Formula  Space group  Theory  Predicted Eg [eV]
Rb4AuBr3  Cmmm  ML-HSE06 hybrid DFT  4.17
K4Cu8ScGa11O24  P2/m  ML-HSE06 hybrid DFT  2.68
AuSnTe3  P-31m  ML-evGW0  0.32
CuNiIr2  I4/mmm  ML-HSE06 hybrid DFT  0.00
MgPdO3  R-3c  ML-HSE06 hybrid DFT  2.04
Ca3Sc2O5Cl2  I4/mmm  ML-HSE06+D3  5.69
Cs5Bi3As2P5  C2  ML-HSE06 hybrid DFT  1.32
FrRb2SiF7  Immm  ML-DD-r²SCANH  10.87